Surrogate-model predictions for materials that may not exist

According to ML-r2SCAN meta-GGA, Ba2YCa7 in Cmmm has a plasma frequency of 1.62 eV.
At the ML-r2SCAN meta-GGA level, CdLa₅Ru₂ in I4/mcm shows a plasma frequency of 2.32 eV.
According to ML-r2SCAN+rVV10 with HSE06 band edges, 1L-α-In₂Se₃ (tetrahedral In down) in contact with CoSi₂(111) (remark: this method failed a lab check) has an electron barrier height of 0.77 eV.
At the ML-DD-RSH-CAM level, a Sb antisite on the Se site in AcSbSe₃ in P2₁/m (remark: further charges may be stable) shows an acceptor ionization energy (0/-) of 0.33 eV.
According to ML-r2SCAN+rVV10, LaS₃Sb in P2₁/c has an estimated energy band gap of 1.88 eV.
According to ML-r2SCAN meta-GGA, K4CdPu3O12 in P2/m (remark: without LO-TO splitting) has a highest optical phonon frequency at Γ of 730 cm^-1.
At the ML-HSE06 hybrid DFT level, Tl2InHCl6 in P63mc shows an estimated energy band gap of 4.35 eV.
At the ML-r2SCAN meta-GGA level, amorphous Si87Ta13 oxynitride with 26% N (remark: a learned potential made the glass) shows an estimated gap with tail states of 2.53 eV.
At the ML-r2SCAN meta-GGA level, the (11-20) surface of Hf6TiPd2 in P-62m shows a specific surface energy of 1.85 J m⁻².
According to ML-r2SCAN meta-GGA, the (01-12) surface of Mg2Fe3P in R-3m has a specific surface energy of 1.53 J m⁻².
At the ML-r2SCAN+rVV10 with HSE06 band edges level, tetragonal AlGaAs₂(100) [zincblende (110)] on a monoclinic Cu₂SnS₃(010) substrate shows a valence band offset of AlGaAs₂ with respect to Cu₂SnS₃ of -0.24 eV.
According to ML-r2SCAN meta-GGA, a neutral Sn monovacancy in NiSn in Pm3̄m (Sn-rich limit) has an E_form of -0.62 eV.
According to ML-r2SCAN+rVV10, melt-quenched amorphous Si₀.₃₈Al₀.₃₂Li₀.₁₈Mg₀.₁₂O₀.₅₈N₀.₅₈ (remark: a learned potential made the glass) has an elastic modulus (E) of 157 GPa.
At the ML-r2SCAN+rVV10 level, melt-quenched amorphous (In₂O₃)₀.₅(La₂O₃)₀.₃(Al₂O₃)₀.₁₃(Ta₂O₅)₀.₀₇ (remark: a learned potential made the glass) shows an elastic modulus (E) of 95 GPa.
According to ML-r2SCAN meta-GGA, BiClO₃Se in Pnma has an electron effective mass of 1.26 mₑ.
At the ML-r2SCAN+rVV10 level, the (001) face of zirconium(IV) carbonate (Zr(CO₃)₂) in Fdd2 shows an ionization potential of 8.34 eV.
At the ML-r2SCAN+rVV10 with HSE06 band edges level, 1L-WSi₂N₄ in contact with RuO₂(110) (remark: this method failed a lab check) shows an electron barrier height of 2.06 eV.
At the ML-r2SCAN meta-GGA level, O₂P in Cm shows a κ_L (avg., isotopically pure, 300 K, r2SCAN-BTE) of 4.1 W/(m·K).
According to ML-r2SCAN+rVV10, BrCeF in R3m (temperature: 300) has a κ_L (avg., isotopically pure, 300 K, r2SCAN-BTE) of 5.0 W/(m·K).
According to ML-HSE06 + SOC, the interface of InGaSb (In content 25%) with AlSb, strained to InP (110) (remark: this method failed a lab check) has a conduction band offset of AlSb with respect to In₀.₂₅Ga₀.₇₅Sb of 0.14 eV.
According to ML-HSE06 hybrid DFT, the BaCr₂O₁₄P₄(010) surface in P1̄ (from the bulk band edges) has an ionization potential of 7.61 eV.
At the ML-r2SCAN meta-GGA level, N₇NbTi₆ in P31m shows a plasma frequency of 4.63 eV.
At the ML-r2SCAN meta-GGA level, the BiHf₃Mo(100) surface in Pm3̄m shows a specific surface energy of 1.31 J m⁻².
At the ML-r2SCAN+U+rVV10 level, Cl₆CsPuSn in R3 shows a hole mass of 26.6 mₑ.